Estimates from a network trained on simulations for real and hypothetical materials (not simulated directly)

We ran ML-r2SCAN on Mg<sub>3</sub>Zn<sub>2</sub>Ga<sub>18</sub>Au (P4/mmm, No. 123) and found that its bulk modulus is 62 GPa.
We ran ML-r2SCAN+rVV10 on Sb4SiS8 (F-43m) and found that its bulk modulus is 37.4 GPa.
When URhB<sub>4</sub> (Cmmm, No. 65) is calculated with ML-r2SCAN, the bulk modulus is 229 GPa.
We ran ML-PBEsol on HfNb<sub>3</sub>C<sub>4</sub> (P-3m1, No. 164) and found that its bulk modulus is 297 GPa.
We ran ML-r2SCAN on ZnSi<sub>2</sub>C<sub>2</sub>N<sub>6</sub> (C2/m, No. 12) and found that its bulk modulus is 78 GPa.
We ran ML-r2SCAN+rVV10 on HfNF (Pmmn, No. 59) and found that its bulk modulus is 116 GPa.
We ran ML-r2SCAN on Li<sub>2</sub>AgTiO<sub>4</sub> (P4<sub>2</sub>/m, No. 84) and found that its bulk modulus is 98 GPa.
We ran ML-PBEsol on Nb<sub>2</sub>Co<sub>2</sub>C<sub>3</sub> (F-43m, No. 216) and found that its bulk modulus is 277 GPa.
We ran ML-r2SCAN on VPt<sub>15</sub>B<sub>8</sub> (Cm, No. 8) and found that its bulk modulus is 221 GPa.
When Tb<sub>2</sub>Ti<sub>3</sub>Ge<sub>4</sub> (P2<sub>1</sub>/m, No. 11) is calculated with ML-PBEsol, the bulk modulus is 113 GPa.
We ran ML-r2SCAN on Sr<sub>2</sub>Sc<sub>2</sub>Sn<sub>2</sub>N (C2/m, No. 12) and found that its bulk modulus is 51.2 GPa.
We ran ML-r2SCAN on KSrCl<sub>3</sub> (R-3, No. 148) and found that its bulk modulus is 18.9 GPa.
When Ti2Ta3Mn4Al3C6 (P-62m) is calculated with ML-r2SCAN, the bulk modulus is 179 GPa.
We ran ML-PBEsol on Sc<sub>6</sub>GaAgRh<sub>8</sub> (P-3m1, No. 164) and found that its bulk modulus is 164 GPa.
We ran ML-r2SCAN on SrLaPd2Ge4 (Amm2) and found that its bulk modulus is 84 GPa.
We ran ML-r2SCAN+rVV10 on La<sub>3</sub>Pd<sub>7</sub>In<sub>2</sub> (P4/mmm, No. 123) and found that its bulk modulus is 102 GPa.